ML estimates for known or invented materials.

ML-r2SCAN+rVV10 run on C24H20O4URe [#82] finished: hole mass = 28.6 m_e
ML-HSE06 on a learned potential's paths run on Sr2Nb2TeO10 [#61], strontium hopping between interstitial positions, ion charge: 2, path: the easiest finished: migration barrier = 1.19 eV